Estimates, from a fitted model

For each compound: ML-estimated highest phonon frequency ω_max [cm⁻¹]; ML-estimated Debye temperature [K]; ML-estimated thermal conductivity [W/(m K)]
Sr0.9Ca0.1O is 375 434 4.49
YSO4 is 1123 440 6.0
Bi3O8 is 707 310 6.1
BaMnO2 is 579 312 2.36
zinc monoiodide (ZnI) is 237 140 2.59
ScCBr is 1409 263 15.7
Cs3YbO8 is 996 187 1.27
NaAgN2 is 1389 267 3.44
Rb2VH5S6 is 2061 189 0.85
BaGeSe3 is 308 183 0.71
bismuth selenochloride (BiSeCl) is 227 149 0.98
CoP2S7Zn is 611 258 2.19
BiAsWO5 is 928 281 1.59
Na1.84Li0.16S2O7 is 1293 378 1.51
RbGaH4 is 1821 195 2.04
Al2FeSeO6 is 961 487 4.24